Estimated by a model fitted to DFT

Compound  Method  Remark  Result
F-43m BP(110) on R3m BaTiO3(11-20)  surrogate r2SCAN+rVV10  -  work of separation per unit area 1.58 J m-2
tetragonal WSi2(001) covered by hexagonal NiSb(10-10)  surrogate r2SCAN+rVV10  -  work of separation per unit area 1.57 J m-2
cubic ZrMo2(110) covered by tetragonal TaAs(103)  surrogate r2SCAN+rVV10  -  work of separation per unit area 3.5 J m-2
Os(0001) coating on 4H-type SiC(10−10)  surrogate r2SCAN+rVV10  this method failed its lab check  interface separation energy 3.39 J m-2
cubic SrO(100) covered by hexagonal Ta5N6(10-10)  surrogate r2SCAN+rVV10  this method failed a lab check: work of separation  work of separation per unit area 2.91 J m-2
cubic HfC(100) covered by cubic LuMg(110)  surrogate r2SCAN+rVV10  -  work of separation per unit area 2.27 J m-2
cubic ZrRu(100) covered by cubic PdCu3(100)  surrogate r2SCAN+rVV10  -  work of separation per unit area 3.96 J m-2
cubic SrZrO3(110) covered by cubic Co2MnAl(100)  surrogate r2SCAN+rVV10  this method failed a lab check: work of separation  work of separation per unit area 1.73 J m-2
tetragonal CaCrO4(101) covered by hexagonal Ti3Se4(10-10)  surrogate r2SCAN+rVV10  this method failed a lab check: work of separation  work of separation per unit area 1.92 J m-2
cubic LaRu2(100) covered by monoclinic Ni3Sn4(100)  surrogate r2SCAN+rVV10  -  work of separation per unit area 2.99 J m-2
cubic Li2S(111) covered by rhombohedral Al4C3(0001)  surrogate r2SCAN+rVV10  -  work of separation per unit area 0.45 J m-2
Cr(110) coating on Mo2N(101)  surrogate r2SCAN+rVV10  this method has passed no lab check, and failed one on pairs that react  interface separation energy 4.6 J m-2